tainiolite (K0.5Li0.5MgSi2O5F)
functional: ML-DFT-HSE06
predicted Eg: 7.20 eV

BaAgCuSe2 in Pnma
functional: ML-HSE06+D3
predicted Eg: 1.56 eV

CuGa2S4 in Imma
functional: ML-DFT-HSE06
predicted Eg: 0.00 eV

BiTiNbO6 in Pna21
functional: ML-DFT-HSE06
predicted Eg: 3.77 eV

ordered AlSb0.8P0.2 in I4/mmm
functional: ML-DFT-HSE06
predicted Eg: 0.08 eV

ordered Hf2Be3Si1.5Ge2.5N10 in I-42m
functional: ML-DFT-HSE06
predicted Eg: 3.36 eV

Sr6Ta3Ti2MoO17 in P-31m
functional: ML-DFT-HSE06
predicted Eg: 0.00 eV

ZrCuIr2As2 in C2/c
functional: ML-DFT-HSE06
predicted Eg: 0.00 eV

CuMnV2O7 in C2
functional: ML-DFT-HSE06
predicted Eg: 1.63 eV

strontium monosilicide in Cmcm
functional: ML-DFT-HSE06
predicted Eg: 0.00 eV

K2HfZnO4 in P2/c
functional: ML-DFT-HSE06
predicted Eg: 4.90 eV

NaKCdH4 in Cmcm
functional: ML-DFT-HSE06
predicted Eg: 3.98 eV

K4CdSbP in R-3m
functional: ML-DFT-HSE06
predicted Eg: 1.37 eV

BaAgAs in Cmc21
functional: ML-DFT-HSE06
predicted Eg: 0.61 eV

Zr6Mo12O47Se in Cm
functional: ML-DFT-HSE06
predicted Eg: 2.70 eV

zirconium(IV) carbonate in Pa-3
functional: ML-DFT-HSE06
predicted Eg: 5.56 eV

Ba5Cu2S6 in Pbam
functional: ML-DFT-HSE06
predicted Eg: 1.94 eV

Ag2MgGeS4 in Pna2_1
functional: an ML model of an optimally tuned hybrid with spin-orbit coupling
predicted Eg: 3.07 eV

Ca6LuCdBi4Pt3 in Pmmn
functional: ML-DFT-HSE06
predicted Eg: 0.00 eV

ordered Cs1.75Rb0.25LuAgBr6 in P1
functional: ML-DFT-HSE06
predicted Eg: 4.21 eV

W31SiS64 in P-6m2
functional: ML-DFT-HSE06
predicted Eg: 0.91 eV

Ag2CdSnSe3S in Cm
functional: ML-HSE06+D3
predicted Eg: 0.90 eV

Zn2SnSiAs4 in I-4
functional: ML-DFT-HSE06
predicted Eg: 1.37 eV

Ra2CoOsO8 in P-6m2
functional: ML-DFT-HSE06
predicted Eg: 1.46 eV